Surrogate-model predictions

Crystal; Theory; Remark; Ideal work of separation [J m⁻²]
Fm-3m Ir(100) on F-43m YPtSb(100); estimated r2SCAN+rVV10; this method failed a lab check: work of separation; 3.1
Pm-3m ZrRu(110) on Fd-3m ZnAl2O4(110); estimated r2SCAN+rVV10; this method failed a lab check: work of separation; 2.34
Ce(111) on V-ended VB2(0001) (aluminium diboride structure); estimated r2SCAN+rVV10; this method has passed no lab check, and failed one on pairs that react; 3.35
Pd7Se2(10-1)/BiOCl(001) interface; estimated r2SCAN+rVV10; this method failed a lab check: work of separation; 0.58
Fm-3m Rb2Se(110) on Pbam Bi2Al4O9(010); estimated r2SCAN+rVV10; -; 0.68
Fm-3m Cu(110) on P63/mcm Y5Ge3(10-10); estimated r2SCAN+rVV10; -; 3.01
orthorhombic perovskite-structured NaTaO3(010)–Pb(111) interface; estimated r2SCAN+rVV10; this method failed a lab check: a work of adhesion's change between two substrates; 0.45
RuAl(110)/Bi2Ru2O7(110) interface; estimated r2SCAN+rVV10; -; 2.78
Pm-3m NdCd(100) on Pnma NdRhO3(100); estimated r2SCAN+rVV10; this method failed a lab check: work of separation; 4.69
Ru(0001)/Fe2B(211) interface; estimated r2SCAN+rVV10; -; 4.79
FeCo(110)/BaPd(010) interface; estimated r2SCAN+rVV10; -; 1.53
N-terminated ε-Fe2N-structured Ta2N(0001)–Ba(110) interface; estimated r2SCAN+rVV10; this method has passed no lab check, and failed one on pairs that react; 2.18
Pd4Se(001)/CaMoO4(001) interface; estimated r2SCAN+rVV10; this method failed a lab check: work of separation; 1.06
CuAl2(110)/GaSb(111)A interface; estimated r2SCAN+rVV10; this method failed a lab check: work of separation; 1.56
Pm-3m VRh3(100) on P63/mmc Ta3AlC2(0001); estimated r2SCAN+rVV10; -; 6.04
MgF2(110)/Li2Te(110) interface; estimated r2SCAN+rVV10; -; 0.84